Estimates, from a fitted model

For each compound: ML-estimated volume per atom [Å³/atom]; ML-estimated formation enthalpy [eV per atom]; ML-estimated Debye temperature Θ_D [K]; ML-estimated hardness [GPa]
Si2AgPb = 21.7, 0.15, 207, 2.94
Sn18K3Cs5 = 38.7, -0.30, 140, 1.15
S3Cu9Se2O9 = 13.35, -0.78, 283, 2.94
Ni5Ga2PdSc2 = 13.66, -0.60, 344, 6.2
Y2K3I9 = 42.8, -1.6, 120, 0.65
PrOF = 15.18, -4.2, 385, 5.5
MgBaBO3F = 12.75, -3.3, 406, 5.8
CoTb2SrS5 = 21.3, -1.9, 283, 3.50
NiMg2Zr4 = 21.2, -0.20, 272, 4.76
Mn0.1Sr0.9Br2 = 32.3, -2.3, 177, 0.50
C16H10Zn3Yb7O3 = 11.47, -0.60, 309, 5.5
PdSrF5 = 14.29, -2.6, 281, 2.91
GaZnInS4 = 22.4, -0.9, 289, 3.08
GeAs6Se10 = 25.9, -0.17, 188, 1.02
GdCs5Cl8O6 = 28.8, -1.7, 145, 0.95
Na6.5Sr0.5Ga13 = 21.4, -0.20, 268, 2.92
Cs2VNiF6 = 16.31, -2.9, 263, 4.25
Sn3Ce4S12 = 22.9, -1.6, 273, 2.85
AlK4SbO6 = 15.69, -2.2, 368, 3.25
TlCd5Hg2Te2Cl19 = 27.8, -1.0, 148, 0.76
GdGePd = 19.62, -1.0, 258, 4.65
H4BePCl3 [Pc] = 16.99, -0.75, 222, 1.10
RbSe2ClO4F2 = 18.56, -1.3, 181, 1.21
PbPt2Fe = 16.53, -0.19, 165, 2.36
TiSnH4NF7 = 11.42, -2.1, 255, 1.57
TbNO3 = 12.50, -2.0, 342, 3.08
CuB3Pt4 = 11.72, -0.19, 257, 8.0
Mg6Ag9C8S24F5 = 19.87, -0.68, 212, 1.47
P5IO7 = 17.92, -1.5, 242, 2.53
BaPrBi = 37.6, -0.9, 161, 1.76
NiLiHSO5 = 9.73, -1.7, 506, 4.10
Y3Cl9C18S3N9O16 = 19.16, -0.8, 219, 2.20